Surrogate-model predictions

compound & functional & remark & ideal work of separation (W_sep) [J m⁻²] \\
\hline
PdCoO2 (01-12) (R-3m) on top of ZrO2 (111) (Fm-3m) & ML-predicted r2SCAN+rVV10 & this method failed a lab check: work of separation & 1.72 \\
CuAu3 (111) (Pm-3m) on top of HfTe3 (001) (P21/m) & ML-predicted r2SCAN+rVV10 & - & 0.99 \\
P63/mmc Mo2GaC(10-12) on R-3m RbSmO2(0001) & ML-predicted r2SCAN+rVV10 & this method failed a lab check: work of separation & 0.56 \\
Im-3m V(110) on Fd-3m Ge(100) & ML-predicted r2SCAN+rVV10 & this method failed a lab check: work of separation & 2.95 \\
Pnma ZrPtGe(001) on P63/mmc PtSn(10-11) & ML-predicted r2SCAN+rVV10 & - & 3.08 \\
V3Si (100) (Pm-3n) on top of TiAl3 (112) (I4/mmm) & ML-predicted r2SCAN+rVV10 & - & 3.64 \\
P-3m1 TiSe2(0001) on Pnma PbBr2(001) & ML-predicted r2SCAN+rVV10 & this method failed a lab check: work of separation & 0.25 \\
MnPt (110) (P4/mmm) on top of TbMg (110) (Pm-3m) & ML-predicted r2SCAN+rVV10 & - & 3.08 \\
Pt2B (0001) (P63/mmc) on top of Na3As (0001) (P63/mmc) & ML-predicted r2SCAN+rVV10 & this method failed a lab check: work of separation & 1.16 \\
ZnSe (110) (F-43m) on top of BiFeO3 (11-20) (R3c) & ML-predicted r2SCAN+rVV10 & - & 1.14 \\
LaMg2 (100) (Fd-3m) on top of TbNiSb (110) (F-43m) & ML-predicted r2SCAN+rVV10 & this method failed a lab check: work of separation & 1.97 \\
Pd4S (110) (P-421c) on top of FePt (001) (P4/mmm) & ML-predicted r2SCAN+rVV10 & - & 4.14 \\
La2BiO2 (101) (I4/mmm) on top of ScSb (100) (Fm-3m) & ML-predicted r2SCAN+rVV10 & - & 0.87 \\
LaAlO3 (100) (Pm-3m) on top of CaWO4 (001) (I41/a) & ML-predicted r2SCAN+rVV10 & - & 1.6 \\
Pmmn TaNi3(100) on Pm-3m FeNi3(111) & ML-predicted r2SCAN+rVV10 & - & 5.3 \\
Ta2GaC (0001) (P63/mmc) on top of NbAu2 (10-11) (P6/mmm) & ML-predicted r2SCAN+rVV10 & - & 4.67 \\